Surrogate-model predictions

Zn on Si's site next to interstitial K in α-quartz SiO2 [P3221] was studied in ML-estimated hybrid DFT (HSE06) (remark: shallow levels aren't counted), where its donor level (+1/0) above E$_{v}$ equals 1.08 eV.